Machine-learning estimates, not calculations

Compound & Symmetry & System & Theory & Remark & Result \\
\hline
monoclinic ZrO2 & - & Ta on Zr's site next to interstitial Na & surrogate HSE06 & - & E_B (neutral) 0.33 eV \\
quartz-type GeO2 & - & nitrogen replacing an oxygen atom paired with interstitial chromium & surrogate HSE06 & shallow levels aren't counted & position of the +2/+1 level above the VBM 1.44 eV \\
HfO2 & Pca21 & migration of interstitial iron, polar orthorhombic, charge +2 & ML-r2SCAN & - & migration barrier 2.58 eV \\
β-Ga2O3 & - & nearest-neighbor pair of Sr at a Ga site and a Li atom occupying a Ga site & estimated HSE06 & shallow levels aren't counted & energy of the 0/-1 transition above the valence band top 1.6 eV \\